Sr8CoAg2 (No. 12)
functional: ML-r2SCAN
bulk modulus: 15.9 GPa

stack with a mixed oxide of silver (75%) and tungsten (25%) between amorphous SiO2 and amorphous HfO2
functional: ML-r2SCAN
remark: a learned potential made the glass; this method failed a lab check; the HfO2 is largely crystalline
threshold shift: -0.866 V

Cd(0001) deposited on HfO2(111) (baddeleyite structure)
functional: ML-r2SCAN+rVV10 with HSE06 band edges
electron barrier: 1.39 eV

(101)-oriented ordered Cd0.25Hg0.25Zn0.5S surface (No. 121)
functional: ML-r2SCAN
surface energy: 0.50 J/m²